| formula | symmetry | method | Abbe number |
|---|---|---|---|
| TlCaUBr6 | P-31c | ML-r2SCAN+U shifted to the HSE06 gap | 18 |
| YNbON2 | Pmc2_1 | ML-r2SCAN shifted to the HSE06 gap | 12 |
| PbGa8Si7O28 | P1 | ML-r2SCAN shifted to the HSE06 gap | 38 |
| Ca3Al2N4 | P-3m1 | ML-r2SCAN shifted to the HSE06 gap | 19 |
| SbAlO3 | P-1 | ML-r2SCAN+rVV10 shifted to the HSE06 gap | 24 |
| NaRbSO4 | P31c | ML-r2SCAN shifted to the HSE06 gap | 84 |
| Na5CaMg3InCl14 | C2/c | ML-r2SCAN+rVV10 shifted to the HSE06 gap | 30 |
| Fr3BaPb2F9 | I-42m | ML-r2SCAN shifted to the HSE06 gap + spin-orbit coupling | 29 |